## cubic Ti$_{2}$NbTc(111) [Fm$\bar{3}$m, #225]
ML-RPBE results
adsorption energy of C by RPBE: 0.8 eV

## triclinic SrC$_{3}$ [P$\bar{1}$, #2]
ML-r2SCAN+rVV10 results
shear modulus: 51 GPa